## Y5Mg2Al4GePd6 (space group #157)
ML-r2SCAN meta-GGA results
unscreened plasma energy (minimum over polarisation directions): 2.6 eV

## LaNiAu2 (space group #38)
ML-r2SCAN meta-GGA results
unscreened plasma energy (minimum over polarisation directions): 3.3 eV

## Ca2CuSi2PdAu (space group P-1)
ML-r2SCAN meta-GGA results
unscreened plasma energy (minimum over polarisation directions): 3.2 eV

## Fe2IrZn (space group #123)
ML-r2SCAN meta-GGA results
unscreened plasma energy (minimum over polarisation directions): 4.9 eV

## Mn4Co3Rh (space group #69)
ML-r2SCAN meta-GGA results
unscreened plasma energy (minimum over polarisation directions): 3.7 eV

## Sr4Ru2Zn (space group R-3m)
ML-r2SCAN meta-GGA results
unscreened plasma energy (minimum over polarisation directions): 2.0 eV

## Zr2Pd4Al5 (space group Cm)
ML-r2SCAN meta-GGA results
unscreened plasma energy (minimum over polarisation directions): 2.2 eV

## AgAs2S2 (space group #11)
ML-r²SCAN+rVV10 results
unscreened plasma energy (minimum over polarisation directions): 0.8 eV

## Pd5Cu5Ga2 (space group C2/m)
ML-r2SCAN meta-GGA results
unscreened plasma energy (minimum over polarisation directions): 5.0 eV

## LaNi3Ge2 (space group P6/mmm)
ML-r2SCAN meta-GGA results
unscreened plasma energy (minimum over polarisation directions): 3.7 eV

## Ag5Au6Al (space group #65)
ML-r2SCAN meta-GGA results
unscreened plasma energy (minimum over polarisation directions): 7.2 eV

## LaAu2Ge (space group #194)
ML-r2SCAN meta-GGA results
unscreened plasma energy (minimum over polarisation directions): 3.2 eV

## Ca3Sc13Si6Sn2Au3 (space group #63)
ML-r2SCAN meta-GGA results
unscreened plasma energy (minimum over polarisation directions): 0.9 eV

## ScMn2Zn6InPt10 (space group P-4m2)
ML-r2SCAN meta-GGA results
unscreened plasma energy (minimum over polarisation directions): 3.7 eV

## Pd2Te3Pt (space group P6/mmm)
ML-r2SCAN meta-GGA results
unscreened plasma energy (minimum over polarisation directions): 4.4 eV

## Pt5Ru4Zn (space group P4/mmm)
ML-r2SCAN meta-GGA results
unscreened plasma energy (minimum over polarisation directions): 4.0 eV